Machine-learning estimates, not calculations

ML-estimated HSE06 run on zinc-blende GaAs, lithium substituting for gallium paired with a carbon atom at an interstitial site (remark: shallow levels aren't counted) finished: position of the -1/-2 level above the VBM = 0.94 eV
ML-predicted HSE06 run on zinc-blende GaP (space group F-43m), extra N atom between lattice sites adjacent to the Li_Ga substitutional defect (remark: shallow levels aren't counted) finished: ε(0/-1) referenced to the valence band edge = 0.47 eV
ML-HSE06 run on wurtzite GaN (space group P63mc), nearest-neighbor pair of interstitial Ga and Sr substituting for Ga (remark: shallow levels aren't counted) finished: thermodynamic +2/0 level above the valence band = 2.92 eV
ML-estimated HSE06 run on 4H-SiC (space group P63mc), Sc_Si substitutional defect directly beside Re on the C sublattice (remark: shallow levels aren't counted) finished: transition level above valence band (+1/0) = 2.15 eV
ML-predicted HSE06 run on bixbyite In2O3, nearest-neighbor pair of a P atom occupying an O site and substitutional Mn on the In sublattice (remark: shallow levels aren't counted) finished: energy of the 0/-1 transition above the valence band top = 2.35 eV
estimated HSE06 run on wurtzite BeO, Mo on Be's site next to Zr on Be's site (remark: shallow levels aren't counted) finished: location of ε(-3/-4) above the valence band edge = 9.32 eV
ML-HSE06 run on 2H-MoS2 (space group P63/mmc), single La atom replacing Mo next to Zr substituting for Mo (remark: shallow levels aren't counted) finished: ε(-1/-2) above the valence band maximum = 0.85 eV
ML-HSE06 run on polar orthorhombic HfO2 (space group Pca21), manganese atom at an interstitial site beside yttrium replacing a hafnium atom (remark: shallow levels aren't counted) finished: transition level above valence band (-2/-3) = 5.71 eV
surrogate HSE06 run on fluorite CaF2, Be substituting for Ca paired with a K interstitial (remark: shallow levels aren't counted) finished: +1/0 level relative to the VBM = 8.05 eV
surrogate HSE06 run on baddeleyite (ZrO2), N substituting for O immediately neighbouring Zn on the Zr sublattice (remark: shallow levels aren't counted) finished: E(0/-3) − E_VBM = 2.56 eV
ML-estimated HSE06 run on ceria (CeO2) (space group Fm-3m), F on O's site next to W on Ce's site (remark: shallow levels aren't counted) finished: E(+1/0) − E_VBM = 3.22 eV
ML-predicted HSE06 run on wurtzite AlN, one Sn atom in place of a host Al atom and Zr at a site normally held by Al side by side (remark: shallow levels aren't counted) finished: ε(-1/-2) above the valence band maximum = 5.36 eV
ML-estimated HSE06 run on Hf0.5Zr0.5O2 in hafnia's polar orthorhombic form, with Hf and Zr in alternate (001) planes, complex of a C_O substitution and Te in place of one O atom (remark: shallow levels aren't counted) finished: -2/-4 thermodynamic level (from VBM) = 5.49 eV
ML-predicted HSE06 run on zinc-blende InP (space group F-43m), 1NN complex of substitutional Be on the In site with Ag substituting for In (remark: shallow levels aren't counted) finished: -2/-3 level, VBM-referenced = 0.96 eV
ML-estimated HSE06 run on h-BN (space group P63/mmc), substitutional Cl on the N site adjacent to one Nb atom in place of a host B atom (remark: shallow levels aren't counted) finished: thermodynamic charge transition level (+4/+3) from the valence band = 0.52 eV
estimated HSE06 run on c-Si, Ga_Si-Pd_Si pair (remark: shallow levels aren't counted) finished: transition level for 0/-1 relative to the VBM = 0.78 eV
ML-estimated HSE06 run on alpha-Al2O3, one Mn atom in an interstitial position as a nearest neighbour of the K_i defect (remark: shallow levels aren't counted) finished: transition level above valence band (+5/+4) = 0.4 eV
estimated HSE06 run on wurtzite ZnO, N_O substitution beside Mg substituting for Zn (remark: shallow levels aren't counted) finished: ε(0/-1) referenced to the valence band edge = 1.56 eV
ML-HSE06 run on anatase TiO2, C_O-Si_Ti complex (remark: shallow levels aren't counted) finished: +6/+4 ionization level above the VBM = 2.35 eV
ML-predicted HSE06 run on low quartz (SiO2), Si at an O site beside C on the Si site (remark: shallow levels aren't counted) finished: 0/-1 level relative to the VBM = 5.8 eV
estimated HSE06 run on antiferrodistortive SrTiO3, Mg_Ti-P_O complex (remark: shallow levels aren't counted) finished: E(+5/+3) − E_VBM = 1.16 eV
ML-estimated HSE06 run on Cu2O (space group Pn-3m), Na on the Cu sublattice and the P_Cu substitutional defect on neighbouring sites (remark: shallow levels aren't counted) finished: ε(+2/+1) − E_V = 0.58 eV
estimated HSE06 run on hexagonal La2O3, Ti on the La sublattice with a single Hf atom replacing La as its nearest neighbour (remark: shallow levels aren't counted) finished: transition level above valence band (-1/-2) = 4.93 eV
ML-HSE06 run on hafnon, HfSiO4, complex of the Ta-on-Hf substitution and Ti at a site normally held by Hf at nearest-neighbour separation (remark: shallow levels aren't counted) finished: transition level above valence band (-1/-2) = 6.03 eV
surrogate HSE06 run on zinc-blende ZnS, Ga_Zn-O_i complex (remark: shallow levels aren't counted) finished: location of ε(+1/-1) above the valence band edge = 1.43 eV
ML-predicted HSE06 run on bulk 2H-WSe2, first-neighbour pair formed by a single Se vacancy and Be at a site normally held by W (remark: shallow levels aren't counted) finished: ε(-1/-2) above the valence band maximum = 1.06 eV
ML-HSE06 run on β-Ga2O3, first-neighbour pair formed by the W-on-Ga substitution and a single O interstitial (remark: shallow levels aren't counted) finished: +1/0 level, VBM-referenced = 2.96 eV
estimated HSE06 run on orthorhombic Si2N2O, Ga on O's site next to S on O's site (remark: shallow levels aren't counted) finished: ε(-2/-3) above the valence band maximum = 5.77 eV
ML-HSE06 run on diamond (C), Se on C's site next to Sn on C's site (remark: shallow levels aren't counted) finished: transition level above valence band (0/-1) = 5.27 eV
ML-hybrid DFT (HSE06) run on magnesium monoxide (MgO), interstitial vanadium adjacent to interstitial copper (remark: shallow levels aren't counted) finished: (-1/0) level relative to the valence band maximum = 6.02 eV
ML-HSE06 run on rhombohedral LaAlO3 (space group R-3c), Ta occupying one La site next to Ge at a site normally held by Al (remark: shallow levels aren't counted) finished: +3/+2 level relative to the VBM = 3.88 eV
estimated HSE06 run on InGaZnO4 (space group P2/m), tin atom occupying a gallium site beside arsenic on the indium site, an ordered alloy (remark: shallow levels aren't counted) finished: ε(+3/+1) above the valence band maximum = 2.18 eV